Estimates from a network trained on simulations for possibly hypothetical materials (not first-principles results)

Calculations on Pt2IrNi2 in C2/m, #12 with ML-r²SCAN+rVV10 yield a ΔH_f of -0.04 eV/atom.
With ML-r2SCAN meta-GGA, we obtain for amorphous Zn24Ge28As11Se37 (remark: a learned potential made the glass) a static relative permittivity of 16.6.
With an ML model of a dielectric-dependent hybrid + SOC, we obtain for the junction between La0.5Bi0.5ScO3 and lanthanum scandate (substrate: KTaO3(001)) (remark: this method failed a lab check) a valence band offset of La0.5Bi0.5ScO3 with respect to LaScO3 of 0.85 eV.
With ML-r²SCAN+rVV10, we obtain for amorphous C29H48Si23 at 1.798 g/cm³ (remark: a learned potential made the glass) a modulus of elasticity in tension of 74 GPa.
Calculations on ZnBeN2 in Cmcm, #63 with ML-r2SCAN meta-GGA yield a ΔH_f of -0.30 eV/atom.
With ML-r²SCAN+rVV10 with HSE06 band edges, we obtain for a molybdenum(110)/rock salt-structured calcium oxide (001) stack an n-type barrier height of 2.03 eV.
With ML-RPBE, we obtain for the Sn2Mg(01-18) surface in R-3m, #166 an E_ads(C) from RPBE of 3.78 eV.
Calculations on the junction between In0.6875Ga0.3125As and In0.6875Al0.3125As0.5P0.5 (substrate: InP(001)) with ML-HSE06 + SOC (remark: this method failed a lab check) yield a conduction band offset of In0.6875Al0.3125As0.5P0.5 with respect to In0.6875Ga0.3125As of 0.59 eV.
Calculations on the junction between LaAl0.5Lu0.5O3 and bismuth scandate (substrate: PbZrO3(001)) with an ML model of a dielectric-dependent hybrid + SOC (remark: this method failed a lab check) yield a conduction band offset of BiScO3 with respect to LaAl0.5Lu0.5O3 of -2.41 eV.
Calculations on the IrTa(310) surface in Cmcm, #63 with an ML model of the study of adsorption in HSE06+D4 (starting from r²SCAN+rVV10's structures) yield a CO adsorption energy (HSE06+D4) of -2.34 eV.
With ML-r²SCAN+rVV10 with HSE06 band edges, we obtain for a molybdenum(110)/γ-LiAlO2-structured lithium aluminate (100) stack an n-type barrier height of 2.17 eV.
With ML-r2SCAN meta-GGA, we obtain for BiCl2·H2O in Pnma, #62 a predicted band gap of 3.72 eV.
Calculations on Br on O's site in InGa7O12 in P-1 with ML-HSE06 hybrid DFT (remark: further charges may be stable) yield a transition level ε(+1/0) measured from the VBM of 3.91 eV.
With ML-HSE06 hybrid DFT, we obtain for amorphous Si60La36Sr4 oxynitride with 34% N (remark: a learned potential made the glass) a predicted band gap (tail states included) of 4.26 eV.
With ML-HSE06 hybrid DFT, we obtain for Ca2SiO4 in I-42m a high-frequency dielectric constant of 2.57.
With ML-r²SCAN+rVV10 with HSE06 band edges, we obtain for the lithium tantalate (11-20) [R3c]/selenium(10-10) [P3_121] heterojunction a valence band offset of LiTaO3 with respect to Se of -2.67 eV.
Calculations on BiSnAl in I4mm, #107 with ML-r²SCAN+rVV10 yield a ΔH_f of 0.21 eV/atom.
With ML-HSEsol, we obtain for MgSrSi2N4 in C2/m, #12 a static relative permittivity of 13.3.
Calculations on the calcium telluride (100) [Fm-3m]/magnesium stannide (111) [Fm-3m] heterojunction with ML-r²SCAN+rVV10 with HSE06 band edges yield a valence band offset of CaTe with respect to Mg2Sn of -1.74 eV.
With ML-r²SCAN+rVV10, we obtain for the Zn3Rb2GeP4(201) surface in C222, #21 an ionization potential (IP) of 3.71 eV.
Calculations on amorphous iron-chromium-boron (42 at.% Fe, 25 at.% Cr and 33 at.% B) with ML-r2SCAN meta-GGA (remark: a learned potential made the glass) yield a dens. of 6.81 g/cm³.
Calculations on TaSrCsS4 in P2_1/m, #11 with ML-HSE06 with spin-orbit coupling where it matters, over all directions yield an average electron effective mass of 1.26 m0.
With ML-r2SCAN meta-GGA, we obtain for Sc5Mg5Er8Ge2 in R-3, #148 a shear modulus of 29.5 GPa.
With ML-r²SCAN+rVV10 with HSE06 band edges, we obtain for lithium nitride (10-10) [P6/mmm] covered by PtSn(10-11) [P6_3/mmc] (remark: this method failed a lab check) an n-type barrier height of 0.68 eV.
Calculations on the Ti3O(11-20) surface in P6_3/mcm, #193 with ML-r2SCAN meta-GGA yield a workfunction of 3.74 eV.
Calculations on PtNi4Mn in Cmmm, #65 with ML-r2SCAN meta-GGA yield a ρ(300 K) of 5.6 uOhm cm.
Calculations on Zn15Zr6O14 in P-31m, #162 with ML-HSE06 hybrid DFT yield a predicted band gap of 0.00 eV.
Calculations on LiGeSi3As4 in P2/m, #10 with ML-r2SCAN meta-GGA yield a ΔH_f of -0.21 eV/atom.
Calculations on the platinum(110)–1L-HfSe2 interface with ML-r²SCAN+rVV10 yield a rigid work of separation of 1.48 J/m2.
With ML-r²SCAN+rVV10, we obtain for the HgPb7Cs8Br24(01-1) surface in P-1, #2 a surface energy γ of 0.23 J/m2.
With ML-r²SCAN+rVV10, we obtain for an iridium(001)/Si-ended FeSi-structured cobalt monosilicide (111) stack (remark: this method failed a lab check) an interfacial work of separation of 4.74 J/m2.
Calculations on an iridium(001)/B-ended CuAl2-structured ditantalum boride (001) stack with ML-r²SCAN+rVV10 (remark: this method failed a lab check) yield an interfacial work of separation of 5.94 J/m2.